Estimates from a network trained on simulations for possibly hypothetical materials (not first-principles results):

ML-r2SCAN predicts that LaGa2 on Si(001), with segregated Te has an interfacial energy γ of 0.47 J/m2. ML-r2SCAN gives Ta5Si3 on CdSe(000-1) an interfacial energy γ of 1.05 J/m2. ML-r2SCAN predicts that a film of Os on CdZnTe2(001) has an interfacial energy γ of 2.11 J/m2. ML-r2SCAN predicts that a film of ZrN on ZnS(001) has an interfacial energy γ of 0.67 J/m2. ML-r2SCAN predicts that a film of La2Sb on Ga2AsP(110) has an interfacial energy γ of -1.04 J/m2. ML-r2SCAN gives Ta on InGaP2(110) an interfacial energy γ of -0.35 J/m2. ML-r2SCAN predicts that a film of ErAs on ZnO(10-10) has an interfacial energy γ of -1.29 J/m2. ML-r2SCAN predicts that a film of RhSn on O-terminated diamond(111) has an interfacial energy γ of -2.11 J/m2. ML-r2SCAN predicts that a film of ScNi2 on Ge(100) has an interfacial energy γ of 0.10 J/m2. ML-r2SCAN predicts that RhGa on InAlP2(001) has an interfacial energy γ of 0.84 J/m2. ML-r2SCAN gives a film of HfAl3 on InAlAs2(110) an interfacial energy γ of 1.04 J/m2. ML-r2SCAN predicts that a film of TiB2 on GaAs(100) has an interfacial energy γ of 2.24 J/m2. ML-r2SCAN predicts that a film of ScRh on diamond(111) has an interfacial energy γ of 2.98 J/m2. ML-r2SCAN predicts that a film of GdB6 on Si(110) has an interfacial energy γ of 1.34 J/m2. ML-r2SCAN gives a film of YNi on CdS(10-10) an interfacial energy γ of -2.04 J/m2. ML-r2SCAN predicts that a film of RhSn2 on AlN(10-10) has an interfacial energy γ of 2.20 J/m2. ML-r2SCAN predicts that Ca2N on CdTe(001) has an interfacial energy γ of -1.52 J/m2. ML-r2SCAN predicts that ZrIr3 on AlGaSb2(001) has an interfacial energy γ of 0.62 J/m2. ML-r2SCAN predicts that a film of LuSi on GaN(0001) has an interfacial energy γ of 0.12 J/m2. ML-r2SCAN gives a film of K on 3C-SiC(100) an interfacial energy γ of 1.87 J/m2. ML-r2SCAN predicts that a film of TiSb on AlGaAs2(001) has an interfacial energy γ of 0.59 J/m2. ML-r2SCAN predicts that a film of Hf3Ge2 on Cd2SeTe(110) has an interfacial energy γ of 0.51 J/m2. ML-r2SCAN predicts that a film of ReB2 on AlSb(001) has an interfacial energy γ of 2.51 J/m2. ML-r2SCAN predicts that Ti2In5 on 4H-SiC(0001) has an interfacial energy γ of 1.48 J/m2. ML-r2SCAN predicts that a film of AuSb2 on CdSe(000-1) has an interfacial energy γ of 0.56 J/m2. ML-r2SCAN gives a film of Ba on GaN(10-10) an interfacial energy γ of 0.48 J/m2. ML-r2SCAN gives ZrOs on InGaAs2(001) an interfacial energy γ of 0.45 J/m2. ML-r2SCAN gives a film of MgB2 on ZnS(110) an interfacial energy γ of 0.45 J/m2. ML-r2SCAN predicts that La2Sn5 on CdSe(000-1) has an interfacial energy γ of -0.83 J/m2. ML-r2SCAN predicts that a film of LaGe on AlN(000-1) has an interfacial energy γ of 1.70 J/m2. ML-r2SCAN predicts that a film of TiB2 on c-BN(001) has an interfacial energy γ of 3.72 J/m2. ML-r2SCAN predicts that a film of Ca2N on GaAs(100) has an interfacial energy γ of -0.65 J/m2.